Task: estimate the ML-r2SCAN+rVV10 result for BL MoMnPoO6 (remark: this method failed a lab check).
Answer: work of separation 0.524 J/m²

Q: What does ML-r2SCAN+rVV10 give for BL Pd2TaTe2 (remark: this method failed a lab check)?
A: The work of separation is 0.377 J/m².